Surrogate-model predictions

The Be interstitial next to one Mg atom in place of a host Ga atom in zinc-blende GaP was studied in ML-HSE06, where its Fermi-level-dependent binding energy at the conduction band's bottom equals 0.2 eV.
O occupying one F site next to the Ga-on-Ca substitution in CaF2 (Fm-3m) was studied in ML-predicted HSE06, where its binding energy of the pair in charge state 0 equals 1.7 eV.
Diffusing Sn interstitials, q = 0 in YF3 (orthorhombic) was studied in ML-estimated HSE06, where its rate-limiting migration barrier equals 0.76 eV.
C replacing a Zr atom next to Re at a Zr site in monoclinic ZrO2 was studied in surrogate HSE06, where its binding energy of the complex formed via C_Zr(0) + Re_Zr(+1) → C_Zr–Re_Zr(+1) equals 0.72 eV.
Within estimated HSE06, B migration by the interstitial mechanism in Y2O3 (Ia-3) (bixbyite, charge +3) is found to have a hopping barrier for long-range diffusion of 2.07 eV.
N on interstitial sites in charge state -1 in α-Al2O3 was studied in ML-r2SCAN, where its energy barrier for diffusion (excluding formation) equals 1.75 eV.
The Li_i defect in the first coordination shell of one Be atom in place of a host C atom in 4H-SiC was studied in estimated HSE06 (remark: shallow levels aren't counted), where its energy of the +1/0 transition below the conduction band bottom equals 2.68 eV.
Within surrogate HSE06, a H_i interstitial beside a magnesium atom occupying a silicon site in sinoite (Si2N2O) is found to have a complex binding energy, Mg_Si(-2) + H_i(+1) → Mg_Si–H_i(-1) of 2.61 eV.